Output of a DFT surrogate for known or invented materials (not first-principles results):

V₂PtSe₇ homobilayer; ML-r2SCAN+rVV10 (remark: this method failed a lab check); separation energy per unit area: 0.34 J/m2
tetragonal BaB₂S₄ (space group P4/mbm, No. 127); ML-r2SCAN and r2SCAN+rVV10; total (electronic + ionic) dielectric constant: 8
cubic Fr₄CsBPd₆Se₁₁ (space group Pn3̄m, No. 224); ML-DFT-r2SCAN; valence-band hole effective mass: 4 m_e
monoclinic Li₂Zr₆O₁₃ (space group C2/m, No. 12), v_Li defect, at the defect's most favorable μ limit; ML-r2SCAN with HSE06 band edges (remark: further charges may be stable); E_form (EF at midgap): 0.5 eV
hexagonal W₉Re₂N₁₈ (space group P6̄2m, No. 189); ML-DFT-r2SCAN; G-modulus: 180 GPa
Zn7Be8PdS16 (space group P1); ML-DFT-HSE06; predicted energy band gap: 1.4 eV
tetragonal Zr₅VSb₂ (space group I4/mcm, No. 140); ML-DFT-r2SCAN; formation energy per atom: -0.5 eV atom⁻¹
orthorhombic La₂PdIn₃ (space group Pmm2, No. 25); ML-DFT-r2SCAN; unscreened plasma frequency: 3.3 eV
R-3m PtTe(0001) on R-3m KSmS2(0001); ML-r2SCAN+rVV10 with HSE06 band edges (remark: this method failed a lab check; 4f levels left out); n-type Schottky barrier height: 2.9 eV
film of Cr(110) on MgCO₃(101̄4) (calcite type); ML-r2SCAN+rVV10 (remark: this method failed a lab check); interface separation energy: 0.8 J/m2
orthorhombic ZnMnGeO₄ (space group Pnma, No. 62); ML-r2SCAN+U (remark: without LO-TO splitting); maximum zone-center phonon frequency (no LO-TO splitting): 788 cm-1
SrMgF4 (space group Cmc21), (010) surface; ML-DFT-r2SCAN; ionisation energy: 8.6 eV
triclinic Na₄TiFe₃F₁₆ (space group P1̄, No. 2); ML-r2SCAN+U and HSE06; high-frequency dielectric constant: 2.2
I41md TaAs(001) on P2/c MgWO4(010); ML-r2SCAN+rVV10 with HSE06 band edges (remark: this method failed a lab check); n-type Schottky barrier height: 0.4 eV
monoclinic Na₃Mg₄Nb₂AlN₈ (space group C2/c, No. 15); ML-DFT-r2SCAN (remark: without LO-TO splitting); maximum zone-center phonon frequency (no LO-TO splitting): 846 cm-1
tetragonal Ba₃AlSbO₇ (space group I4mm, No. 107); ML-DFT-r2SCAN; average electron effective mass: 0.5 m_e